Estimated by a model fitted to DFT

According to ML-predicted HSE06, a single C interstitial and the Sr-on-Y substitution side by side in cubic Y2O3 (remark: shallow levels aren't counted) has a -2/-3 level, VBM-referenced of 4.25 eV.
According to estimated HSE06, Be on Si's site next to Cu on Hf's site in hafnon, HfSiO4 (remark: shallow levels aren't counted) has a ε(-4/-5) above the valence band maximum of 4.25 eV.
According to estimated HSE06, a nearest-neighbor pair of a Sc_B substitution and O replacing a N atom in h-BN [P63/mmc] (remark: shallow levels aren't counted) has a transition level above valence band (0/-1) of 5 eV.
At the ML-HSE06 level, P on C's site next to Te on C's site in 4H-SiC (remark: shallow levels aren't counted) shows a ε(+3/+1) referenced to the valence band edge of 2 eV.
According to ML-predicted HSE06, Mg substituting for Al and the In-on-Al substitution side by side in wurtzite AlN [P63mc] (remark: shallow levels aren't counted) has a transition level above valence band (0/-1) of 0.73 eV.
According to estimated HSE06, a vacancy on the Ga sublattice next to substitutional Sr on the Ga site in β-Ga2O3 [C2/m] (remark: shallow levels aren't counted) has a transition level for +1/0 relative to the VBM of 1.3 eV.
At the estimated HSE06 level, the Mo_Al-Sn_Al pair in α-Al2O3 [R-3c] (remark: shallow levels aren't counted) shows a -2/-3 level, VBM-referenced of 7.8 eV.
According to surrogate HSE06, interstitial N next to substitutional Zr on the In site in bixbyite In2O3 (remark: shallow levels aren't counted) has a +3/+2 thermodynamic level (from VBM) of 0.82 eV.
According to ML-HSE06, a Ni atom at an interstitial site beside a C interstitial in zinc-blende GaAs (remark: shallow levels aren't counted) has a ε(0/-1) − E_V of 1.06 eV.
At the ML-estimated HSE06 level, one As atom in place of a host C atom directly beside the Pt-on-C substitution in diamond (remark: shallow levels aren't counted) shows a +1/0 level, VBM-referenced of 1.49 eV.
At the surrogate HSE level, B on Mg's site next to interstitial vanadium (V, which isn't a vacancy) in MgO [Fm-3m] (remark: shallow levels aren't counted) shows an ε(2+/3+) − E$_v$ of 2.9 eV.
At the ML-predicted HSE06 level, the 1NN complex of interstitial Mn with one Be atom in place of a host B atom in cubic BAs (remark: shallow levels aren't counted) shows a transition level above valence band (0/-1) of 1.82 eV.
At the estimated HSE06 level, one Sn atom in place of a host Zn atom adjacent to the Be-on-Zn substitution in wurtzite ZnO (remark: shallow levels aren't counted) shows a transition level above valence band (+2/+1) of 2.31 eV.
According to ML-estimated HSE06, a nearest-neighbor pair of N substituting for O and C in place of one O atom in hexagonal La2O3 (remark: shallow levels aren't counted) has a thermodynamic charge transition level (+7/+5) from the valence band of 0.95 eV.
According to estimated HSE06, Lu on Si's site next to Ti on Si's site in β-Si3N4 (remark: shallow levels aren't counted) has a thermodynamic charge transition level (+1/0) from the valence band of 0.3 eV.
According to surrogate HSE06, a complex of Mg at a site normally held by Ti and As on the Ti sublattice at nearest-neighbour separation in rutile TiO2 [P42/mnm] (remark: shallow levels aren't counted) has a transition level for +1/-1 relative to the VBM of 0.47 eV.
At the ML-predicted HSE06 level, a nearest-neighbor pair of a potassium atom at an interstitial site and titanium at a zirconium site in monoclinic ZrO2 [P21/c] (remark: shallow levels aren't counted) shows a ε(+2/+1) above the valence band maximum of 0.32 eV.
At the ML-hybrid DFT (HSE06) level, vanadium at an interstitial site next to phosphorus on the indium site in zinc-blende InP (remark: shallow levels aren't counted) shows an E(0/+) - E<sub>VBM</sub> of 1.24 eV.
At the ML-estimated HSE06 level, Al substituting for Si next to the Na-on-Si substitution in quartz (SiO2) [P3221] (remark: shallow levels aren't counted) shows a ε(-3/-4) referenced to the valence band edge of 5.18 eV.
At the surrogate HSE06 level, Al at a Sn site paired with a Si_Sn substitution in tetragonal rutile SnO2 (remark: shallow levels aren't counted) shows a transition level above valence band (0/-1) of 1.2 eV.
According to ML-estimated HSE06, Fe on Hf's site next to Si on Hf's site in Hf0.5Zr0.5O2 in hafnia's polar orthorhombic form, with Hf and Zr in alternate (001) planes (remark: shallow levels aren't counted) has a transition level above valence band (+2/+1) of 0.64 eV.
At the ML-estimated HSE06 level, the V_Hf defect immediately neighbouring I on the O sublattice in polar orthorhombic HfO2 (remark: shallow levels aren't counted) shows a -3/-5 thermodynamic level (from VBM) of 5.85 eV.
According to estimated HSE06, C on O's site next to Na on Ce's site in fluorite CeO2 (remark: shallow levels aren't counted) has a (+1/-1) level measured from the valence band maximum of 2.87 eV.
At the ML-HSE06 level, the C_F-O_F pair in fluorite CaF2 (remark: shallow levels aren't counted) shows a thermodynamic +2/+1 level above the valence band of 4.93 eV.
According to surrogate HSE06, a hydrogen interstitial beside antimony replacing a gallium atom in wurtzite GaN [P63mc] (remark: shallow levels aren't counted) has a (+3/+1) level measured from the valence band maximum of 1.58 eV.
According to ML-predicted HSE06, the first-neighbour pair formed by interstitial Cu and an extra N atom between lattice sites in diamond cubic Si [Fd-3m] (remark: shallow levels aren't counted) has a transition level for +2/+1 relative to the VBM of 0.01 eV.
According to ML-predicted HSE06, an interstitial Cr atom paired with one B atom in place of a host Ge atom at nearest-neighbour distance in germanium (remark: shallow levels aren't counted) has a transition level above valence band (+1/0) of 0.31 eV.
At the estimated HSE06 level, hafnium on the beryllium site paired with a lithium atom occupying a beryllium site in α-BeO (remark: shallow levels aren't counted) shows a ε(0/-1) above the valence band maximum of 7.22 eV.
According to surrogate HSE06, La on the Cd sublattice next to an extra Be atom between lattice sites in zinc-blende CdTe (remark: shallow levels aren't counted) has a transition level above valence band (+3/+1) of 1.09 eV.
According to surrogate HSE06, the nearest-neighbour pair of one Ni atom in an interstitial position and substitutional Ti on the Mo site in bulk 2H-MoS2 (remark: shallow levels aren't counted) has a ε(0/-1) − E_V of 0.34 eV.
According to estimated HSE06, Si in place of one Ge atom beside Al on the Ge site in alpha-quartz GeO2 (remark: shallow levels aren't counted) has a transition level above valence band (0/-1) of 1.65 eV.
According to surrogate HSE06, one W atom in place of a host Ga atom and substitutional F on the As site side by side in CuAu-I ordered InGaAs2 (an ordered alloy) (remark: shallow levels aren't counted) has a E(+2/+1) − E_VBM of 0.17 eV.